# Surrogate-model predictions for real and hypothetical materials (not calculations)

ML-r2SCAN run on crystalline SbTlN2 in contact with ZrO2 (remark: a learned potential made the glass; this method failed a lab check) finished: metal gate effective work function = 4.19 eV
ML-r2SCAN with hybrid band edges run on 4H-SiC/Hf0.6Y0.4O1.8 interface (remark: a learned potential made the glass; this method failed a lab check) finished: band offset CBM(Hf0.6Y0.4O1.8) − CBM(4H-SiC) = 0.59 eV
ML-r2SCAN+rVV10 run on CuAu(101) bonded to LaGaO3(120) (remark: this method failed a lab check) finished: reversible work per unit area to separate the interface into two free surfaces = 1.00 J m⁻²
ML-r2SCAN with HSE06 band edges run on Pt2Si/ZnTe(110) interface (remark: this method failed a lab check) finished: electron Schottky barrier = 1.18 eV
ML-r2SCAN+rVV10 with HSE06 band edges run on SiO2(101) (P41212)/monoclinic Cu2SiS3(010) junction finished: band offset VBM(SiO2) − VBM(Cu2SiS3) = -3.65 eV
ML-r2SCAN with HSE06's shift run on Ta0.75B0.25O2.25 glass (remark: a learned potential made the glass; this method failed a lab check) finished: estimated optical band gap (Tauc) = 4.76 eV
ML-r2SCAN run on Nb2AuGe4 (space group Cmcm), (010) surface finished: E_vac − E_F = 4.52 eV
ML-PBEsol run on tetragonal NaGd4S5 (space group I4/m, No. 87) finished: electron-phonon resistivity at 300 K = 25.4 μΩ·cm
ML-r2SCAN+rVV10 with HSE06 band edges run on rhombohedral Ni3C(01-12) on trigonal HfS2(0001) (remark: this method failed a lab check) finished: electron Schottky barrier = 0.29 eV
ML-r2SCAN run on Mn3Zn3Cr4InCuRu4 (space group I4/m) finished: plasma frequency = 2.17 eV
ML-r2SCAN+rVV10 with HSE06 band edges run on tetragonal MgF2(110)/cubic BaSnO3(110) junction, lattice match 2 finished: band offset VBM(MgF2) − VBM(BaSnO3) = -2.94 eV
ML-r2SCAN run on hexagonal Ca3IrIn5 (space group P-62m, No. 189) finished: plasma frequency = 3.92 eV
ML-r2SCAN+rVV10 run on hexagonal Mg2Al (space group P63/mmc, No. 194), (11-24) surface finished: E_vac − E_F = 3.83 eV
ML-r2SCAN run on tetragonal Ir2CoGa (space group P4/mmm, No. 123) finished: bulk modulus K = 256 GPa
ML-r2SCAN+rVV10 run on ML BiOBr contacted by Al(110) finished: W_ad (unrelaxed) = 0.31 J m⁻²
ML-r2SCAN+rVV10 run on tetragonal ordered Sn2.5Ge0.5Te2 (space group I4/mmm, No. 139) finished: formation energy per atom = -0.15 eV/atom
ML-r2SCAN+rVV10 with HSE06 band edges run on ML ZrSe2 contacted by Cu(111) (remark: this method failed a lab check) finished: electron Schottky barrier = 0.22 eV
ML-r2SCAN with HSE06 band edges run on HfRh3/β-Ga2O3(001) interface (remark: this method failed a lab check) finished: electron Schottky barrier = 0.24 eV
ML-r2SCAN+rVV10 run on amorphous Ta53Zr42Te5 oxide (remark: a learned potential made the glass) finished: tensile modulus = 105 GPa
ML-r2SCAN and HSE06 run on monoclinic La3Bi13O24 (space group C2, No. 5) finished: clamped-ion dielectric permittivity ε(∞) = 5.09
ML-r2SCAN+rVV10 run on orthorhombic Rb7CaSbTe3 (space group Immm, No. 71) finished: estimated band gap = 1.17 eV
ML-r2SCAN+rVV10 run on monoclinic boron arsenate (BAsO4) (space group P21/m, No. 11), (001) surface, from the bulk band edges finished: ionization potential (IP) = 9.32 eV
ML-HSEsol run on hexagonal Gd3CoAlS7 (space group P63, No. 173) finished: estimated band gap = 2.11 eV
ML-r2SCAN+rVV10 run on monoclinic In2AlN3 (space group Cc, No. 9), (130) surface finished: ionization potential (IP) = 5.32 eV
ML-r2SCAN+U run on Mn3CrO4 (space group Cmmm) finished: estimated band gap = 1.33 eV
ML-r2SCAN run on cubic Cu2Hf2O5 (space group I213, No. 199) finished: average electron effective mass = 0.85 m_0
ML-HSE06 with spin–orbit coupling run on Zn0.0625Cd0.9375Te/Zn0.5Cd0.5Te on CdTe(110) (remark: this method failed a lab check) finished: band offset CBM(Zn0.5Cd0.5Te) − CBM(Zn0.0625Cd0.9375Te) = 0.03 eV
ML-r2SCAN run on SiLaOxNy glass (Si:La = 66:34, O:N = 79:21) (remark: a learned potential made the glass) finished: form. energy = -2.79 eV/atom
ML-r2SCAN+rVV10 run on amorphous Si5As4Te44S47 (remark: a learned potential made the glass) finished: energy of formation from the elements = -0.01 eV/atom
ML-r2SCAN run on amorphous Ge52In38Zn10 oxide (remark: a learned potential made the glass) finished: ε_s = 11.5
ML-r2SCAN+rVV10 run on monoclinic KHSnOF4 (space group P21, No. 4) finished: modulus of rigidity = 15.7 GPa
ML-r2SCAN run on orthorhombic AlInGa2Sb4 (space group Cmc21, No. 36) finished: static k value = 15.5